ML-DD-RSH-CAM gives a substitutional In impurity at the Lu site in Lu2Mo3O12 (Pbcn, orthorhombic) (remark: further charges may be stable) an acceptor ionization energy (0/-1) of 6.76 eV.
ML-DFT-r2SCAN predicts that PdV2S6 (P42/mnm) has a B_0 of 88 GPa.
ML-r2SCAN+rVV10 predicts that P63mc BeO(10-10) on R3m BaTiO3(11-20) (remark: this method failed a lab check) has an ideal work of separation of 1.18 J m⁻².
ML-r2SCAN+rVV10 with HSE06 band edges gives cubic CoCr2O4(100) on a monoclinic BiVO4(110) substrate a barrier height for holes going from CoCr2O4 to BiVO4 of 0.62 eV.
ML-r2SCAN+rVV10 predicts that ML SnS2 on a W(111) electrode has a work of adhesion W_adh for rigid separation of 7.79 J m⁻².
ML-DFT-r2SCAN gives InNb6Sn (Pm-3, cubic) a G-modulus of 36.8 GPa.
ML-r2SCAN with HSE06's shift predicts that amorphous As16Ga7Hf11Se66 (remark: a learned potential made the glass; this method failed a lab check) has an estimated optical gap E_opt from Tauc extrapolation of 1.63 eV.
ML-r2SCAN+rVV10 with HSE06 band edges predicts that the RuAl(110)/ThO2(111) (fluorite type) interface has a Φ_Bn of 2.41 eV.
ML-r2SCAN+rVV10 gives a Ca4Mg10Se5Te9(010) slab (P-1, triclinic) a surface energy γ of 0.49 J m⁻².
ML-DFT-r2SCAN gives the interchange of one Ge atom and one Ir atom in As4Ge6Ir7 (Im-3m, cubic) (charge: 0) a total energy change on exchanging the positions of two nearby atoms of 2.57 eV.
ML-DFT-r2SCAN predicts that GeNi14Zn (P4/mmm, tetragonal) has an estimated energy gap of 0.00 eV.
ML-DFT-r2SCAN gives SiO2/HfO2 (amorphous, oxide dipole layer with Ga/Rb = 50/50) (remark: a learned potential made the glass; this method failed a lab check; the HfO2 is largely crystalline) a V_t shift of -1.015 V.
ML-r2SCAN with HSE06 band edges gives Ge on S's site in SnS2 (Fd-3m) (in the growth that favours it most) (remark: further charges may be stable) a defect formation energy at mid-gap of 1.54 eV.
ML-r2SCAN+rVV10 predicts that the (100) surface of La3MnSe6 (P1) has a surface energy γ of 0.65 J m⁻².
ML-DFT-r2SCAN predicts that Sr3Tl2Ru12Se36 (R-3m) has a G-modulus of 35.5 GPa.
ML-DFT-r2SCAN gives Ca9LaY4O16 (P21/m) (remark: without LO-TO splitting) a top zone-centre optical mode of 562 cm^-1.